# Surrogate-model predictions for possibly hypothetical materials (not simulated directly)

54.3ZnO–23.5Ga2O3–22.2SnO2 glass (mol%) | ML-r2SCAN (remark: a learned potential made the glass) | DC dielectric constant 13.1
CsRb2GaH6 in Cmc21 | ML-r2SCAN | CBM effective mass 0.59 m0
NaTaO3/La0.5Bi0.5Ga0.25Sc0.75O3 interface on a (001) K0.5Ag0.5Ta0.75Sb0.25O3 substrate | an ML model of a dielectric-dependent hybrid with spin–orbit coupling (remark: this method failed a lab check) | Ev(NaTaO3) - Ev(La0.5Bi0.5Ga0.25Sc0.75O3) -0.87 eV
wurtzite-stannite Cu2MgSiS4, chlorine interstitial (Cl_{i}) | an ML model of the study of a defect (r2SCAN, against HSE06's band edges) (remark: further charges may be stable) | energy of formation of the defect with the Fermi energy at the gap centre, in the growth limit that favours it 3.05 eV
RuZn8 intermetallic in No. 139, (100)-oriented surface | ML-r2SCAN | surface formation energy 1.14 J/m²
LuTa7Cu7AgAu14S30 in No. 1, at 300 K | ML-r2SCAN | isotopically pure lattice thermal conductivity 0.52 W/(m K)
KReCl6 in R-3 | ML-HSE06 | estimated electronic band gap 0.59 eV
Rb2PbC2N4 in No. 1 | ML-HSE06 | high-frequency dielectric constant ε∞ 3.41
FrH16C16O4F3 in P21/m | ML-r2SCAN+rVV10 | CBM effective mass 6.0 m0
Bi5Cu2O12 (bismuth copper oxide) in No. 12, (111)-oriented surface | ML-r2SCAN | E_vac − EF 5.46 eV
Al2CS in No. 115, carbon antisite on the sulfur site (C_{S}) | ML-HSE06 (remark: further charges may be stable) | (0/-) thermodynamic transition level above the valence band edge 0.51 eV
77.1SiO2–18.8TiO2–4.2Y2O3 glass (mol%) | an ML model of a learned potential | ρ_mass 2.56 g/cm3